Output of a DFT surrogate (not calculations).

| Compound | Symmetry | Method | Result |
|---|---|---|---|
| BaLa2PdO5 | No. 127 | ML-r²SCAN | vibrational contribution to the free energy at 1000 K -316 meV per atom |
| Mg8Nb3NiRh17 | No. 119 | ML-r²SCAN | D_calc 8.94 g/cm^3 |